Surrogate-model predictions

Crystal, Space group, Case, Theory, Remark, Result
GaSb, F-43m, "0 state of Sn substituting Ga and migrating via a Ga vacancy, zinc-blende", ML-r2SCAN, -, hopping barrier for long-range diffusion 1.69 eV
bixbyite In2O3, Ia-3, Y_In-V_In pair, estimated HSE06, -, neutral-state association energy 0.33 eV
baddeleyite-type HfO2, -, first-neighbour pair formed by N at a site normally held by O and one Li atom in place of a host Hf atom, surrogate HSE06, shallow levels aren't counted, location of ε(-1/-2) above the valence band edge 2.78 eV
TiO2, I41/amd, "interstitial F atom, q = +1, anatase", ML-r2SCAN, -, activation energy for migration 1.65 eV
α-Al2O3, R-3c, Fe on Al's site next to P on O's site, ML-HSE06, -, binding energy (positive if they attract) (Fe_Al(+1) + P_O(+3) → Fe_Al–P_O(+4)) 1.28 eV
bixbyite Y2O3, -, single F interstitial immediately neighbouring N at a site normally held by O, surrogate HSE06, -, "complex binding energy, N_O(-1) + F_i(-1) → N_O–F_i(-2) -0.18 eV"
SiC, F-43m, "I_Si–V_Si pair carrying total charge -2, 3C", estimated r2SCAN, -, energy barrier for diffusion (excluding formation) 4.21 eV
"Hf0.5Zr0.5O2 in hafnia's polar orthorhombic form, with Hf and Zr in alternate (001) planes", -, nitrogen atom at an interstitial site beside titanium at a hafnium site, surrogate HSE06, -, equilibrium binding energy at mid-gap 0.36 eV
α-quartz SiO2, -, Ca on Si's site next to interstitial F, ML-estimated HSE06, shallow levels aren't counted, +2/+1 ionization level above the VBM 0.27 eV
InP, -, "+3 state of Bi(i), zinc-blende", estimated HSE06, -, hopping barrier for long-range diffusion 1.44 eV
wurtzite ZnO, -, indium substituting for zinc next to interstitial zinc, estimated HSE06, -, stabilization energy of the pair in In_Zn(+1) + Zn_i(+2) → In_Zn–Zn_i(+3) -1.12 eV
quartz-type GeO2, -, As occupying one O site paired with substitutional Ti on the Ge site at nearest-neighbour distance, estimated HSE06, -, "complex binding energy, As_O(+1) + Ti_Ge(0) → As_O–Ti_Ge(+1) 0.36 eV"